Estimates from a network trained on simulations for real and hypothetical materials (not simulated directly):

monoclinic Na2Li20Br9Cl13 (C2/m)
functional: ML-r2SCAN, quasi-harmonic to first order
average linear CTE at room temperature (r2SCAN): 35.4 ppm/K

hexagonal ZrVNi3Sb2 (P63/mmc)
functional: ML-r2SCAN, quasi-harmonic to first order
average linear CTE at room temperature (r2SCAN): 11.0 ppm/K

triclinic Zr7S12 (P-1)
functional: ML-r2SCAN
average linear thermal expansivity at room temperature: 10.8 ppm/K

FeGaB (I41/amd)
functional: ML-r2SCAN, quasi-harmonic to first order
average linear CTE at room temperature (r2SCAN): 10.5 ppm/K

ZnBeO2 (P41212)
functional: ML-r2SCAN
average linear thermal expansivity at room temperature: 4.6 ppm/K

tetragonal SrScSi3 (I4mm)
functional: ML-r2SCAN, quasi-harmonic to first order
average linear CTE at room temperature (r2SCAN): 14.0 ppm/K

orthorhombic SrLaInO4 (Pca21)
functional: ML-r2SCAN, quasi-harmonic to first order
average linear CTE at room temperature (r2SCAN): 9.6 ppm/K

monoclinic SrSc2SiO6 (C2/c)
functional: ML-r2SCAN, quasi-harmonic to first order
average linear CTE at room temperature (r2SCAN): 7.1 ppm/K

hexagonal CsRb7Ti16O36 (P63/m)
functional: ML-r2SCAN
average linear thermal expansivity at room temperature: 9.1 ppm/K

orthorhombic CsCdAuSe2 (Cmme)
functional: ML-r2SCAN
average linear thermal expansivity at room temperature: 21.1 ppm/K

orthorhombic Ba15P3Pd2Au (Amm2)
functional: ML-r2SCAN+rVV10, quasi-harmonic to first order
average linear CTE at room temperature (r2SCAN): 16.4 ppm/K

tetragonal RbBa2Ga4Ge2 (P42nm)
functional: ML-r2SCAN, quasi-harmonic to first order
average linear CTE at room temperature (r2SCAN): 19.6 ppm/K